Surrogate-model predictions for known or invented materials.

According to ML-r2SCAN+rVV10, the AlGaN2 (010) [wurtzite (10-10)]/BaSe3 (001) interface (remark: this method failed a lab check) has a W_sep of 0.86 J/m². According to ML-r2SCAN, the (100) surface of ordered Ba0.5Sr0.5Au2 [Immm, #71] has a work function Φ of 3.27 eV. According to ML-r2SCAN, Ca3Cd2F20Hg2Mg3 [P2_1, #4] has a clamped-ion dielectric permittivity ε(∞) of 2.44. According to ML-r2SCAN, BaSiF6 [R-3m] has an electronic contribution to the dielectric constant from r2SCAN of 2.20. According to ML-HSE06, O3RbU [Pm-3m, #221] has an estimated band-gap energy of 3.84 eV. According to ML-PBEsol, the (201) surface of Lu2MnP2 [P4/mbm, #127] has a surface energy of 1.40 J/m². At the ML-r2SCAN+rVV10 with HSE06 band edges level, a Cu (100) contact on rhombohedral InSe (0001) (remark: this method failed a lab check) shows a Schottky barrier to the conduction band of -0.11 eV. At the ML-HSE06 level, Ge on P's site in NaP [P212121] (remark: further charges may be stable) shows a trap level E_t − E_v (+1/0) of 0.17 eV. According to ML-r2SCAN+rVV10, amorphous Nb50Zr26Si24 oxide (remark: a learned potential made the glass) has a formation energy relative to the pure elements of -3.06 eV atom⁻¹. According to ML-r2SCAN+rVV10, the Ni3Si (100)/InBO3 (10-11) interface (remark: this method failed a lab check) has a W_sep of 1.78 J/m². At the ML-r2SCAN level, paired Al-on-In and In-on-Al antisites in Al2As3In [Cc, #9] (charge: 0) shows a formation energy of a close antisite pair of 0.01 eV. At the ML-RPBE level, the (11-1) surface of Bi2Pd8Sb [C2/m, #12] shows a H adsorption energy (RPBE) of -0.10 eV.